Estimated by a model fitted to DFT

tetragonal WSi₂ (001) covered by monoclinic Ir₄Si₅ (001)
functional: estimated r²SCAN+rVV10
work of separation: 3.44 J/m²

ReO3-type ScF₃ (110) covered by trigonal Si₃N₄ (10-10)
functional: estimated r²SCAN+rVV10
work of separation: 2.32 J/m²

P63/mmc Pt2B(10-10) on Fm-3m BaF2(110)
functional: estimated r²SCAN+rVV10
remark: this method failed a lab check: work of separation
work of separation: 0.4 J/m²

Pm-3m BaNbO3(110) on P42/mnm MnO2(110)
functional: estimated r²SCAN+rVV10
remark: this method failed a lab check: work of separation
work of separation: 1.68 J/m²

cubic FeNi₃ (110) covered by cubic NiMnSb (100)
functional: estimated r²SCAN+rVV10
work of separation: 3.69 J/m²

Fm-3m Pt(110) on Aea2 Si2CN4(100)
functional: estimated r²SCAN+rVV10
remark: this method failed a lab check: work of separation
work of separation: 1.81 J/m²

tetragonal KN₃ (001) covered by cubic YSb (100)
functional: estimated r²SCAN+rVV10
remark: this method failed a lab check: work of separation
work of separation: 0.58 J/m²

cubic NaCl (110) covered by hexagonal InGaO₃ (0001)
functional: estimated r²SCAN+rVV10
work of separation: 0.47 J/m²

orthorhombic Sc₂Se₃ (001) covered by orthorhombic YGe (010)
functional: estimated r²SCAN+rVV10
remark: this method failed a lab check: work of separation
work of separation: 1.23 J/m²

I4/m Nb21S8(100) on I4/mcm Hf2Ge(101)
functional: estimated r²SCAN+rVV10
work of separation: 3.11 J/m²

P4/mmm PdHg(101) on P63/mmc Sr(0001)
functional: estimated r²SCAN+rVV10
work of separation: 1.9 J/m²

Pm-3m ThRh3(100) on Im-3m Na(100)
functional: estimated r²SCAN+rVV10
work of separation: 1.89 J/m²

Pb-terminated PbTiO₃ (100)–Co (0001) interface
functional: estimated r²SCAN+rVV10
remark: this method failed a lab check: a work of adhesion's change between two substrates
work of separation: 0.98 J/m²

FeB-type TiB (001) covered by B35 CoSn (0001)
functional: estimated r²SCAN+rVV10
work of separation: 4.51 J/m²

P63/mcm Ti5Si3(10-10) on Ama2 Sr2SnS4(100)
functional: estimated r²SCAN+rVV10
remark: this method failed a lab check: work of separation
work of separation: 2.44 J/m²

hexagonal YGa₂ (0001) covered by trigonal ZrTe₂ (0001)
functional: estimated r²SCAN+rVV10
work of separation: 2.27 J/m²

rhombohedral InSe (0001) covered by tetragonal PtS (100)
functional: estimated r²SCAN+rVV10
work of separation: 0.65 J/m²

enargite-type Cu₃PSe₄ (010) covered by hexagonal GaN (0001)A
functional: estimated r²SCAN+rVV10
work of separation: 0.94 J/m²

cubic ScPtSb (100) covered by hexagonal BN (0001)
functional: estimated r²SCAN+rVV10
work of separation: 0.35 J/m²

pyroxene-type BiGaO₃ (001) covered by AlB2-type YbSi₂ (10-11)
functional: estimated r²SCAN+rVV10
remark: this method failed a lab check: work of separation
work of separation: 1.14 J/m²

tetragonal BiOF (001) covered by rhombohedral LaAlO₃ (01-12)
functional: estimated r²SCAN+rVV10
work of separation: 0.81 J/m²

orthorhombic PtO₂ (010) covered by orthorhombic CaBr₂ (110)
functional: estimated r²SCAN+rVV10
work of separation: 0.92 J/m²

hexagonal AlB₂ (0001) covered by tetragonal CrO₂ (101)
functional: estimated r²SCAN+rVV10
work of separation: 3.46 J/m²

tetragonal AlInP₂ (100) [zincblende (110)] covered by tetragonal ThOTe (001)
functional: estimated r²SCAN+rVV10
work of separation: 0.28 J/m²

hexagonal AuSn (0001) covered by cubic Ni₃Ge (111)
functional: estimated r²SCAN+rVV10
work of separation: 2.48 J/m²

LaAlO₃ (11−20)–Tl (0001) interface
functional: estimated r²SCAN+rVV10
remark: this method failed a lab check: a work of adhesion's change between two substrates
work of separation: 0.5 J/m²

Sc(0001) on Li2O(111) (antifluorite structure)
functional: estimated r²SCAN+rVV10
remark: this method failed a lab check: a work of adhesion's change between two substrates
work of separation: 0.82 J/m²

trigonal B₂O₃ (01-11) covered by cubic TiRu (100)
functional: estimated r²SCAN+rVV10
remark: this method failed a lab check: work of separation
work of separation: 1.45 J/m²

B-terminated MoB₂ (0001)–Ru (0001) interface
functional: estimated r²SCAN+rVV10
remark: this method has passed no lab check, and failed one on pairs that react
work of separation: 4.65 J/m²

orthorhombic GdAlO₃ (001) covered by monoclinic ScNbO₄ (110)
functional: estimated r²SCAN+rVV10
work of separation: 2.54 J/m²

cubic RuTe₂ (100) covered by cubic BaO (100)
functional: estimated r²SCAN+rVV10
work of separation: 0.42 J/m²

tetragonal AgLaOS (001) covered by monoclinic Ag₂SiS₃ (001)
functional: estimated r²SCAN+rVV10
work of separation: 1.14 J/m²